At the ML-r2SCAN meta-GGA level, Eu2IrH4 (I4/mmm) shows a predicted band gap of 0.00 eV.
According to ML-r2SCAN+rVV10, C22H12Br2 (P21/c) has a hole mass of 3.2 m_e.
At the ML-r2SCAN meta-GGA level, MgAgIn14 (P4/mmm) shows a predicted band gap of 0.00 eV.
According to ML-r2SCAN meta-GGA, Sc3CoC4 on diamond(110) has an interface energy of 3.38 J/m².
According to ML-r2SCAN meta-GGA, Ba10Cu2Sb3Pd10 (I41/amd) has a bulk modulus of 43.0 GPa.
According to ML-r2SCAN+rVV10, RuAl(110) on SiO2(110) (rutile structure) (remark: this method failed a lab check) has a work of separation of 1.19 J/m².
At the ML-r2SCAN meta-GGA level, TaNb3Sb2As2 (P21/c) (remark: without LO-TO splitting) shows a top optical phonon of 281 cm⁻¹.
According to ML-HSE06 hybrid DFT, Na4HgP2 (P21/m) has a predicted band gap of 1.26 eV.
According to ML-r2SCAN meta-GGA, Cs2Cd2W3O12(100) (P213) has a surface energy of 0.40 J/m².
According to ML-r2SCAN+rVV10, C12H18N4 (P21/c) has a hole mass of 5.8 m_e.
According to ML-r2SCAN+rVV10 with HSE06 band edges, GaAs(110) covered by As2Se3(010) has a valence offset (film less substrate) of -0.75 eV.
At the ML-r2SCAN+rVV10 level, Rb2NpPuSe4 (P2/m) shows a hole mass of 0.90 m_e.